Neural-network predictions (not simulated directly).

[ML-r2SCAN] Al6 Ba2 Rh1 (space group No. 164): transverse speed of sound = 2.73 km s⁻¹